Properties predicted by machine learning for real and hypothetical materials (not simulated directly):

| compound | symmetry | theory | result |
|---|---|---|---|
| Ca$_2$LaAl$_3$GeAu$_9$ | R$\bar{3}$ | ML-r²SCAN | ε″(633 nm) 17.6 |
| RbPbScBr$_6$ | P$\bar{3}$1c | ML-r2SCAN+rVV10 shifted to the HSE06 gap | ideal solar cell efficiency for a 0.5 μm thick absorber with direct absorption only 0.0 % |
| KMnHSb$_3$O$_{10}$ | P$\bar{1}$ | ML-r2SCAN+U | transverse sound velocity 2.89 km/s |
| cubic Ge(100) on hexagonal Al$_5$C$_3$N(0001) | - | ML-r2SCAN+rVV10 | interfacial dipole energy 1.14 eV |